All values below are estimates from a machine-learned model of what the named method would give, not calculations or measurements. Some random noise has been added.

As for a complex of the Ag interstitial and S at a site normally held by O at nearest-neighbour separation in bixbyite Sc2O3 (remark: all defects neutral), the binding energy with surrogate HSE06 comes out at 0.7 eV.
Our surrogate HSE06 estimate of the defect-defect binding energy for a single Fe interstitial as a nearest neighbour of an interstitial Hf atom in germanium (remark: all defects neutral) is 2.0 eV.
Entry for F at a site normally held by Si and a substitutional Pt atom side by side in silicon: surrogate HSE06 pair stabilization energy (energy saved by combining two neutral defects into a neutral complex) = 2.4 eV.
System: Os(0001) on B-ended aluminium diboride-type ScB2(0001) with F at 3.3 atoms per nm² trapped beneath the film (remark: not checked against measurements); functional: surrogate r2SCAN; film-substrate work of separation (including relaxation, with the impurity remaining on the surface where it is more stable): about 3.8 J/m².
The pair binding energy (neutral charge states, negative if unbound) obtained with surrogate HSE06 for a defect pair in Ge with the Nb-on-Ge substitution next to one Zr atom in an interstitial position is 1.63 eV.
Turning to a single Cr interstitial directly beside substitutional Pt on the Ge site in SiGe, the surrogate HSE06 pair binding energy (neutral charge states, negative if unbound) amounts to 1.9 eV.
The entry for one Ni atom in an interstitial position at the Ni3Ge (Cu3Au type)/Si(111) interface (remark: an idealized interface) records the surrogate r2SCAN solute segregation energy (energy with the dopant at its preferred interface site less that with it in the semiconductor) as about -1.3 eV.
In surrogate HSE06, the pair stabilization energy (energy saved by combining two neutral defects into a neutral complex) associated with interstitial Ti paired with interstitial vanadium at nearest-neighbour distance in rutile GeO2 is 0.66 eV.
Within surrogate HSE06, the neutral complex binding energy for the nearest-neighbour pair of Sr substituting for C and Pd at an interstitial site in C comes to 6.4 eV.
The surrogate r2SCAN data give the relaxed work of adhesion for a layer of Pt(111) on a substrate of ZrO2(001) (baddeleyite structure) with a sheet density of 8.4e14 Ti atoms per cm² sandwiched between them (remark: not checked against measurements) as 1.7 J/m2.
System: the Zn_Si substitutional defect and substitutional S on the Si site in adjacent positions in the Si lattice (remark: all defects neutral); functional: surrogate HSE06; defect-defect binding energy: about 2.5 eV.
